Rough figures, taken from calculations and perturbed at random

crystal & space group & case & functional & remark & result \\
\hline
TiO2 & I41/amd & Ga substituting Ti and migrating via a Ti vacancy [-5], anatase & approximate r2SCAN & The guest and the vacancy have formal charges of one sign, so they may repel, and be kept together only by the definition & rate-limiting migration barrier (along [0 1 0]) 2.01 eV \\
zinc-blende InP & - & Cl_int [+1] & approximate r2SCAN & - & kinetic barrier to long-range diffusion (in all three dimensions) 0.47 eV \\
CdTe & - & 0 state of mobile interstitial Ru, zinc-blende, unpaired electrons: 2 & approximate r2SCAN & The search reached its limit of time before it had tried every likely hop, so a lower path is likelier than usual & migration barrier (in all three dimensions) 0.09 eV \\
Y2O3 & Ia-3 & migration of interstitial Al, bixbyite, charge +1 & approximate HSE06 & - & migration barrier (in all three dimensions) 0.96 eV \\
ZnS & F-43m & Se migration by the vacancy mechanism, zinc-blende, on S's site, paired with a vacancy of S, charge +2 & approximate HSE06 & - & energy barrier for diffusion (excluding formation) (in all three dimensions) 1.72 eV \\
rhombohedral LaAlO3 & - & interstitial Cl atoms in the -1 charge state & approximate HSE06 & The lowest form's or the saddle's largest moves, in the smaller cell and then in HSE06, add up to over 0.8 Å, so HSE06's value is less sure & migration energy (in all three dimensions) 1.2 eV \\
SnO & P4/nmm & Br interstitial in the +1 charge state, tetragonal & approximate r2SCAN & - & migration barrier (within the (0 0 1) plane) 0.6 eV \\
SiC & F-43m & Se on the Si site paired with a Si vacancy carrying total charge +1, 3C, unpaired electrons: 1 & approximate r2SCAN & - & energy barrier for diffusion (excluding formation) (in all three dimensions) 5.84 eV \\
hexagonal La2O3 & - & Mn in interstitial configuration with charge +3, unpaired electrons: 4 & approximate r2SCAN & The lowest form's or the saddle's largest moves, in the smaller cell and then in HSE06, add up to over 0.8 Å, so HSE06's value is less sure & migration enthalpy (within the (0 0 1) plane) 0.47 eV \\
monoclinic HfO2 & - & interstitial N in the +3 charge state & approximate r2SCAN & - & rate-limiting migration barrier (within the (1 0 0) plane) 1.58 eV \\
AlN & P63mc & As interstitial in the -1 charge state, wurtzite & approximate r2SCAN & - & migration enthalpy (in all three dimensions) 1.82 eV \\
monoclinic ZrO2 & - & Mg on interstitial sites in the +2 charge state & approximate r2SCAN & - & migration barrier (in all three dimensions) 2.49 eV \\
C & Fd-3m & Ge interstitial in charge state 0, diamond-cubic, unpaired electrons: 2 & approximate r2SCAN & If the spin changes on the way, to 0 unpaired electrons, the barrier in r2SCAN could be as low as 7.22 eV, or lower if opposite spins part; If the spin changes on the way, to 0 unpaired electrons, the barrier in HSE06 could be as low as 7.20 eV, or lower if opposite spins part & diffusion barrier (in all three dimensions) 7.52 eV \\
In2O3 & Ia-3 & Br atom at an interstitial site with charge -1, bixbyite & approximate r2SCAN & In r2SCAN a form with the displaced host atom further from the guest, or the host further rearranged, lies up to 0.3 eV below the lowest compact form & energy barrier for diffusion (excluding formation) (in all three dimensions) 2.08 eV \\
zinc-blende ZnTe & - & +2 state of diffusing Sn interstitials & approximate HSE06 & - & migration energy (in all three dimensions) 1.5 eV \\
BeO & P63mc & H on interstitial sites in the +1 charge state, wurtzite & approximate r2SCAN & - & hopping barrier for long-range diffusion (within the (0 0 1) plane) 0.37 eV \\